Rough figures, taken from calculations and perturbed at random

The germanium-magnesium pair (Ge_In–Mg_In) in bixbyite In2O3 (space group Ia-3, cubic) was studied in approximate HSE06, where its complex binding energy (Fermi energy at mid-gap, isolated defects minus complex) equals 0.48 eV.
The fluorine-oxygen pair (F_O–O_i) in HfZrO4 (space group Pc, monoclinic) (atomically ordered alloy) was studied in approximate HSE06 (remark: the host may rearrange around F_O–O_i(+2)), where its complex binding energy ((F_O-O_i)[2+] formed from F_O[+] + O_i[+], isolated defects minus complex) equals 0.4 eV.
Within approximate HSE06, the carbon-vacancy pair (C_Al–V_Al) in α-Al2O3 (space group R-3c, rhombohedral) (remark: the host may rearrange around v_Al(+1); v_Al can rearrange into a lower defect) is found to have a complex binding energy ((C_Al-V_Al)[2+] formed from C_Al[+] + V_Al[+], isolated defects minus complex) of 1.57 eV.
Within approximate HSE06, F on O's site next to N on O's site in monoclinic ZrO2 (space group P21/c) is found to have a complex binding energy ((F_O-N_O)[-] formed from F_O[0] + N_O[-], isolated defects minus complex) of 0.51 eV.
The chlorine-indium pair (Cl_O–In_Zn) in zincite (ZnO) was studied in approximate HSE06, where its complex binding energy ((Cl_O-In_Zn)[2+] formed from Cl_O[+] + In_Zn[+], isolated defects minus complex) equals -0.81 eV.
Within approximate HSE06, the phosphorus-vacancy pair (P_Si–V_Si) in hafnon (HfSiO4) (remark: P_Si–v_Si can rearrange into a lower defect; v_Si can rearrange into a lower defect) is found to have a complex binding energy ((P_Si-V_Si)[0] formed from P_Si[+] + V_Si[-], isolated defects minus complex) of 0.71 eV.
The chlorine-chlorine pair (Cl_O–Cl_O) in cuprite Cu2O was studied in approximate HSE06, where its complex binding energy ((Cl_O-Cl_O)[+] formed from Cl_O[0] + Cl_O[+], isolated defects minus complex) equals 0.72 eV.
Within approximate HSE06, the carbon-nitrogen pair (C_i–N_i) in 4H-SiC (space group P63mc, hexagonal) (remark: N_i can rearrange into a lower defect) is found to have a complex binding energy (neutral pair from neutral constituents, isolated defects minus complex) of 3.06 eV.